Values estimated by a neural network for known or invented materials

Calculations on Ba3SrSn4O12 (R3m) with ML-DFT (r2SCAN) yield an electronic part of the relative permittivity at the r²SCAN level of 4.21.

Calculations on rhombohedral ScInSeS (R3m, rhombohedral) with ML-DFT (r2SCAN) yield an electronic part of the relative permittivity at the r²SCAN level of 9.6.

With ML-DFT (r2SCAN), we obtain for tetragonal LiCuZnGeS₄ (I-4, tetragonal) a clamped-ion dielectric permittivity ε(∞) of 6.14.

With ML-DFT (r2SCAN), we obtain for orthorhombic BaAu₃GaS₄ (Pnna, orthorhombic) a clamped-ion dielectric permittivity ε(∞) of 6.31.

With ML-r2SCANh, we obtain for triclinic H₂₂C₁₄N₁₀O₃ (P-1, triclinic) a clamped-ion dielectric permittivity ε(∞) of 2.64.

With ML-DFT (r2SCAN), we obtain for cubic Na₃Sr(CO₃)₂Cl (Fd-3, cubic) a clamped-ion dielectric permittivity ε(∞) of 2.33.

Calculations on La4Al5In6P15 (Ibca) with ML-r2SCAN and r2SCAN+rVV10 yield a clamped-ion dielectric permittivity ε(∞) of 10.8.

With ML-DFT (r2SCAN), we obtain for Ba5Yb4GaRuO15 (P21) a clamped-ion dielectric permittivity ε(∞) of 4.81.

With ML-r2SCAN and r2SCAN+rVV10, we obtain for monoclinic LiTlCl₄ (C2/m, monoclinic) a clamped-ion dielectric permittivity ε(∞) of 3.45.

With ML-DFT (r2SCAN), we obtain for Ir3TeBr4Cl3 (P3m1) an electronic part of the relative permittivity at the r²SCAN level of 5.88.

Calculations on tetragonal Zr₃SnO₈ (I-42m, tetragonal) with ML-r2SCAN and r2SCAN+rVV10 yield a clamped-ion dielectric permittivity ε(∞) of 4.91.

Calculations on NiHfO4 (P2/c) with ML-DFT (r2SCAN) yield a clamped-ion dielectric permittivity ε(∞) of 10.3.

With ML-PBEsol+U, we obtain for monoclinic Cs₃SbF₆ (P2₁, monoclinic) a clamped-ion dielectric permittivity ε(∞) of 2.43.

Calculations on monoclinic BaNi₄SnB₂O₁₀ (C2, monoclinic) with ML-PBEsol+U yield a clamped-ion dielectric permittivity ε(∞) of 4.25.

Calculations on P2Te3O11 (P-1) with ML-hybrid DFT (HSE06) yield a clamped-ion dielectric permittivity ε(∞) of 3.55.

Calculations on SrCeN2 (P63/mmc) with ML-DFT (r2SCAN) yield a clamped-ion dielectric permittivity ε(∞) of 8.5.

With ML-DFT (r2SCAN), we obtain for monoclinic MgBeGaSe₃ (Cm, monoclinic) a clamped-ion dielectric permittivity ε(∞) of 5.86.

With ML-hybrid DFT (HSE06), we obtain for tetragonal FePbSbO₆ (P4₂nm, tetragonal) a clamped-ion dielectric permittivity ε(∞) of 4.97.

With ML-hybrid DFT (HSE06), we obtain for tetragonal MgBaMo₂O₈ (I-4m2, tetragonal) a clamped-ion dielectric permittivity ε(∞) of 3.01.

Calculations on triclinic Na₂Mg(SO₄)₂·2H₂O (P-1, triclinic) with ML-hybrid DFT (HSE06) yield a clamped-ion dielectric permittivity ε(∞) of 2.30.

Calculations on orthorhombic Ba₃Ti₂Bi₂S₇O₇ (P2₁2₁2, orthorhombic) with ML-hybrid DFT (HSE06) yield a clamped-ion dielectric permittivity ε(∞) of 5.27.

With ML-hybrid DFT (HSE06), we obtain for monoclinic ScGa₆BSb₈ (Pm, monoclinic) a clamped-ion dielectric permittivity ε(∞) of 13.3.

With ML-DFT (r2SCAN), we obtain for monoclinic Na₃HfF₇ (Cm, monoclinic) a clamped-ion dielectric permittivity ε(∞) of 1.95.

Calculations on orthorhombic NaClO₃ (Pnma, orthorhombic) with ML-hybrid DFT (HSE06) yield a clamped-ion dielectric permittivity ε(∞) of 2.32.

Calculations on monoclinic Fe₃O₂(BO₃) (P2/m, monoclinic) with ML-hybrid DFT (HSE06) yield a clamped-ion dielectric permittivity ε(∞) of 4.97.

With ML-DFT (r2SCAN), we obtain for orthorhombic CdAlBiTe (Pmn2₁, orthorhombic) a clamped-ion dielectric permittivity ε(∞) of 11.0.

Calculations on monoclinic NbO₂F (Cc, monoclinic) with ML-hybrid DFT (HSE06) yield a clamped-ion dielectric permittivity ε(∞) of 3.93.

With ML-r2SCAN+U and HSE06, we obtain for Ce3V5W2Cl3O23 (C2/m) a clamped-ion dielectric permittivity ε(∞) of 4.44.

With ML-hybrid DFT (HSE06), we obtain for orthorhombic Gd₂AlSbO₇ (Imma, orthorhombic) a clamped-ion dielectric permittivity ε(∞) of 3.79.

Calculations on orthorhombic ordered Mg₀.₅Zn₀.₅S (Pna2₁, orthorhombic) with ML-DFT (r2SCAN) yield a clamped-ion dielectric permittivity ε(∞) of 4.48.

With ML-PBE0, we obtain for LuAlO3 (Imma) a clamped-ion dielectric permittivity ε(∞) of 3.78.

Calculations on Ca5Zn3SO7 (Cmc21) with ML-DFT (r2SCAN) yield an electronic part of the relative permittivity at the r²SCAN level of 3.92.